Machine-learning estimates, not calculations

crystal	space group	system	theory	result
SiC	-	Hf interstitial, q = +2, 4H	surrogate r2SCAN	diffusion barrier 2.22 eV
Al2O3	-	interstitial Co atoms [+1], θ-phase	ML-predicted r2SCAN	migration barrier 0.29 eV
HfO2	Pca21	O-site N with an adjacent O vacancy in charge state +1, polar orthorhombic	ML-estimated HSE06	migration barrier 1.3 eV